Pt2SnBi2 in P21/m by ML-r2SCAN+rVV10 -> D(E_F) 0.391 per eV per atom
SrHf3Zn9P2 in I4mm by ML-r2SCAN -> interband ε_2 at 0.5 eV 43.9
H10C9N2O2 in P1, S dopant on a N site (SN) by ML-HSE06 (remark: further charges may be stable) -> (+1/0) CTL below the CBM 2.05 eV
InTiIrO6 in P4_2nm by ML-r2SCAN+U shifted to the HSE06 gap -> direct-transition absorption onset at α = 1 × 10⁴ cm⁻¹ 1.64 eV
Lu2Sn2SeS4 in Cmcm by ML-HSE06 -> n_max − n_min 0.276
PdSn3/InAlAs2(110) by ML-r2SCAN with HSE06 band edges (remark: this method failed a lab check) -> barrier height Φ_Bp 0.70 eV
ordered Cs0.5Rb1.5O in Pn-3m by ML-r2SCAN+rVV10 shifted to the HSE06 gap -> refractive index at a wavelength of 589 nm 1.91
Cs2Ag2ThSe4 in C2/m by ML-r2SCAN+rVV10 shifted to the HSE06 gap -> refractive index at a wavelength of 589 nm 2.63
tetragonal MnO2(100)/cubic ZnAl2O4(110) junction by ML-r2SCAN+rVV10 with HSE06 band edges -> CBO (MnO2 − ZnAl2O4) -3.79 eV
Tl2CrRhS4 in C2/c by ML-r2SCAN+rVV10 -> predicted minimum vertical gap between the valence and conduction bands 0.45 eV
RbSc2TlH2O5 in I4/m by ML-r2SCAN shifted to the HSE06 gap -> Abbe number 24.5
Rb3ScBi2S6 in C2/m by ML-r2SCAN+rVV10 -> ΔE(VB1–VB2) 0.312 eV